Sr-terminated SrVO3(001) covered by Mo(110); ML-r2SCAN+rVV10 (remark: this method failed a lab check); work of separation 1.3 J/m²
NiAl(110) on NaTaO3(001) (orthorhombic perovskite structure); ML-r2SCAN+rVV10 (remark: this method failed a lab check); work of separation 1.0 J/m²